Surrogate-model predictions

Task: estimate the ML-predicted r2SCAN+rVV10 result for orthorhombic perovskite SrNbO3(010) on a rhombohedral copper aluminum oxide (01-12) substrate (remark: this method failed a lab check: work of separation).
Answer: ideal work of separation 1.62 J/m^2

Task: estimate the ML-predicted r2SCAN+rVV10 result for monoclinic yttrium niobate (22-1) on a rhombohedral RbLaO2(0001) substrate.
Answer: ideal work of separation 0.39 J/m^2

Task: estimate the ML-predicted r2SCAN+rVV10 result for Fd-3m YNi2(111) on P63/mmc ZrNi3(10-10).
Answer: ideal work of separation 3.79 J/m^2

Task: estimate the ML-predicted r2SCAN+rVV10 result for Pm-3m Cu3Au(110) on Fm-3m LiBr(100) (remark: this method failed a lab check: work of separation).
Answer: ideal work of separation 0.53 J/m^2

Task: estimate the ML-predicted r2SCAN+rVV10 result for rhombohedral aluminum carbide (0001) on a rhombohedral MgPSe3(0001) substrate.
Answer: ideal work of separation 0.37 J/m^2

Q: What does ML-predicted r2SCAN+rVV10 give for cubic CoGa(110) on an orthorhombic magnesium heptaboride (010) substrate (remark: this method failed a lab check: work of separation)?
A: The ideal work of separation is 2.23 J/m^2.

Q: What does ML-predicted r2SCAN+rVV10 give for I4/mcm CoSn2(101) on Pm-3m FeNi3(110)?
A: The ideal work of separation is 3.03 J/m^2.

Task: estimate the ML-predicted r2SCAN+rVV10 result for Tl(0001) on NbN(110) (rock salt structure) (remark: this method has passed no lab check, and failed one on pairs that react).
Answer: ideal work of separation 1.68 J/m^2